ML-r²SCAN predicts that the (0001) surface of ZrGe4Ag in R-3m has an E_vac − EF of 3.97 eV.

ML-r2SCAN+rVV10 gives a neutral vacant selenium site (Vac_Se) in AgIn2PSe2 in I-4m2, #119 (Se-rich) a formation energy E_f of 2.29 eV.